ML-r2SCAN gives a (111)-oriented surface of CoPd2 in Fm-3m, cubic an E_vac − EF of 4.8 eV.
ML-r²SCAN+rVV10 with HSE06 band edges gives the rhombohedral KNdS2(10-14)/α-Mg3Sb2(01-11) heterointerface, fit 2 (remark: 4f levels left out) a valence band offset Ev(KNdS2) − Ev(Mg3Sb2) of -2.4 eV.
ML-r²SCAN+rVV10 with HSE06 band edges predicts that rock-salt NdS(100)/cubic CdS(110) (remark: this method failed a lab check; 4f levels left out) has a Schottky barrier height for electrons of 0.0 eV.
ML-r2SCAN predicts that the Ti3Ba–a-SiO2 interface (remark: a learned potential made the glass) has an unrelaxed work of separation of 2.4 J/m².
ML-r2SCAN gives a ZrSi2/Ge(110) Schottky contact an interface energy per unit area of 0.7 J/m².
ML-r2SCAN gives a (10-1)-oriented surface of AuSbO in P-1, triclinic an energy of hydrogen adsorption with the regularized-restored SCAN (r²SCAN) functional of 0.0 eV.
ML-HSE06 with spin-orbit coupling where it matters, over all directions gives C10H6N2O2 in P-1 a me* of 4 m0.
ML-r²SCAN with HSE06 band edges gives a Nb3Te/Cd2SeTe(110) Schottky contact (remark: this method failed a lab check) a Schottky barrier height for electrons of -0.1 eV.